Machine-learning estimates, not calculations

zinc-blende SiC, single P atom replacing Si immediately neighbouring Cl at a site normally held by C
functional: estimated HSE06
pair binding energy (Cl_C(+1) + P_Si(+1) → Cl_C–P_Si(+2)): 0.6 eV

baddeleyite-type HfO2, F on O's site next to Si on O's site
functional: surrogate HSE06
fixed-charge binding energy (q = +7): -1.1 eV

ZrO2, Te(O) diffusing via V(O) in the +2 charge state, monoclinic
functional: ML-estimated HSE06
rate-limiting migration barrier: 2.73 eV